{"formula": "amorphous Ga–Sc–O (25.6 at.% Ga, 14.4 at.% Sc and 60 at.% O)", "xc": "ML-r2SCAN+rVV10", "remark": "a learned potential made the glass", "density [g/cm^3]": 4.70}
{"formula": "Be2Mn3O8 (beryllium manganese oxide)", "sg": "No. 166", "case": "neutral oxygen vacancy (V_O), under oxygen-rich conditions", "xc": "ML-r2SCAN+U", "E_f [eV]": 2.86}
{"formula": "ordered AlAs0.5P0.5", "sg": "No. 62", "xc": "ML-r2SCAN, quasi-harmonic to first order", "average linear CTE at 300 K (r2SCAN) [ppm/K]": 4.3}
{"formula": "amorphous NiCuB (atomic ratio Ni:Cu:B = 62:25:13)", "xc": "ML-DFT (r2SCAN)", "remark": "a learned potential made the glass", "density [g/cm^3]": 8.67}
{"formula": "Sr3Te2Se", "sg": "No. 164", "xc": "ML-r2SCAN and r2SCAN+rVV10", "electronic dielectric constant": 5.17}
{"formula": "Ca-In compound CaIn2", "sg": "No. 194", "case": "neutral indium vacancy (V_In), under indium-rich conditions", "xc": "ML-DFT (r2SCAN)", "E_f [eV]": 1.68}
{"formula": "ordered Cs2Te0.5Se0.5", "sg": "No. 123", "xc": "ML-r2SCAN+rVV10", "predicted E_gap [eV]": 2.04}
{"formula": "ZrNbB2 (zirconium niobium boride)", "sg": "No. 38", "xc": "ML-DFT (r2SCAN)", "formation enthalpy [eV per atom]": -0.76}